Estimates for ideal, clean interfaces

| crystal | functional | remark | work of separation [J/m²] |
|---|---|---|---|
| WSi2(001) (I4/mmm)/SrS(100) (Fm-3m) interface | ML-predicted r²SCAN+rVV10 | this method failed a lab check: work of separation | 0.8 |
| NbAu2(11-20) (P6/mmm)/AlP(100) (F-43m) interface | ML-predicted r²SCAN+rVV10 | this method failed a lab check: work of separation | 2.7 |
| NbGa3(001) (I4/mmm)/BaPdS2(010) (Cmcm) interface | ML-predicted r²SCAN+rVV10 | this method failed a lab check: work of separation | 0.9 |
| TiSi2(021) (Cmcm)/Sr2NBr(0001) (R-3m) interface | ML-predicted r²SCAN+rVV10 | this method failed a lab check: work of separation | 0.2 |
| NbB(010) (Cmcm)/Ti3InN(100) (Pm-3m) interface | ML-predicted r²SCAN+rVV10 | - | 4 |
| WSe2(0001) (P63/mmc)/Tl2PtCl6(111) (Fm-3m) interface | ML-predicted r²SCAN+rVV10 | - | 0.3 |
| P6/mmm BaAg5(10-10) on P4/mmm Ba2Nb5O9(001) | ML-predicted r²SCAN+rVV10 | - | 1.2 |
| TaIr3(100) (Pm-3m)/Au(100) (Fm-3m) interface | ML-predicted r²SCAN+rVV10 | - | 4.3 |
| LuPd(110) (Pm-3m)/PtSi(101) (Pnma) interface | ML-predicted r²SCAN+rVV10 | - | 3 |
| MgSiN2(100) (Pna21)/Y6WO12(01-12) (R-3) interface | ML-predicted r²SCAN+rVV10 | - | 2 |
| Sn(101) (I41/amd)/MgF2(110) (P42/mnm) interface | ML-predicted r²SCAN+rVV10 | this method failed a lab check: work of separation | 0.4 |
| Sb(0001) on MgB2(10−11) (aluminium diboride type) | ML-predicted r²SCAN+rVV10 | this method has passed no lab check, and failed one on pairs that react | 0.9 |